Estimates for ideal, clean interfaces

hexagonal WC(10-10) on top of cubic LaPd3(100) was studied in estimated r2SCAN+rVV10, where its work of separation equals 3.96 J m-2.
m-LaVO4(010) on top of trigonal La2O3(0001) was studied in estimated r2SCAN+rVV10, where its work of separation equals 0.81 J m-2.
Within estimated r2SCAN+rVV10, Cmcm HfSi2(010) on Pnma CaTiO3(001) (remark: this method failed a lab check: work of separation) is found to have a work of separation of 1.69 J m-2.
orthorhombic ZrPtGe(001) on top of rhombohedral Sr2NI(11-20) was studied in estimated r2SCAN+rVV10 (remark: this method failed a lab check: work of separation), where its work of separation equals 1.17 J m-2.